According to ML-r2SCAN+rVV10, Te and Ge on each other's sites in Ge4Te4Se9S3 (space group P-1) (charge: 0) has an energy to exchange two nearby atoms of 1.17 eV. According to ML-DFT (r2SCAN), the iron–arsenic anti-site defect pair in Fe2AsSe3 (space group #14) (charge: 0) has an energy to exchange two nearby atoms of 3.24 eV. According to ML-r2SCAN+rVV10, the boron–selenium anti-site defect pair in RbBSe3 (space group #14) (charge: 0) has an energy to exchange two nearby atoms of 3.50 eV. According to ML-DFT (r2SCAN), the copper–zinc anti-site defect pair in wurtzstannite Cu2ZnSnS4 (charge: 0) has an energy to exchange two nearby atoms of 0.17 eV. At the ML-DFT (r2SCAN) level, the palladium–nickel anti-site defect pair in NiPd9Sn2 (space group #164) (charge: 0) shows an energy to exchange two nearby atoms of 0.04 eV. According to ML-DFT (r2SCAN), the carbon–nitrogen anti-site defect pair in C5H6N4OS (space group #15) (charge: 0) has an energy to exchange two nearby atoms of 1.07 eV. At the ML-DFT (r2SCAN) level, the sulfur–tellurium anti-site defect pair in TeS2 (space group #92) (charge: 0) shows an energy to exchange two nearby atoms of 0.58 eV. According to ML-DFT (r2SCAN), the magnesium–copper anti-site defect pair in MgCuSeS (space group #160) (charge: 0) has an energy to exchange two nearby atoms of 0.15 eV. According to ML-DFT (r2SCAN), the tellurium–zirconium anti-site defect pair in Zr3Te (space group #82) (charge: 0) has an energy to exchange two nearby atoms of 2.20 eV. According to ML-DFT (r2SCAN), the nickel–silicon anti-site defect pair in SrNi2Si2 (space group #63) (charge: 0) has an energy to exchange two nearby atoms of 2.38 eV. According to ML-DFT (r2SCAN), the zinc–nickel anti-site defect pair in BaNi2Zn9 (space group #191) (charge: 0) has an energy to exchange two nearby atoms of 0.65 eV. At the ML-r2SCAN+U level, Mn and W on each other's sites in Ba2MnWO6 (space group Immm) (charge: 0) shows an energy to exchange two nearby atoms of 2.63 eV. At the ML-DFT (r2SCAN) level, the magnesium–silver anti-site defect pair in Mg2PtAg (space group #47) (charge: 0) shows an energy to exchange two nearby atoms of 0.50 eV. According to ML-DFT (r2SCAN), the arsenic–titanium anti-site defect pair in Ti3As (space group #86) (charge: 0) has an energy to exchange two nearby atoms of 3.47 eV. According to ML-r2SCAN+rVV10, Ba and Sn on each other's sites in Ba3SnS (space group Pm-3m) (charge: 0) has an energy to exchange two nearby atoms of 5.21 eV. At the ML-DFT (r2SCAN) level, the phosphorus–silver anti-site defect pair in Ag2Zr(PO4)2 (space group #147) (charge: 0) shows an energy to exchange two nearby atoms of 5.81 eV.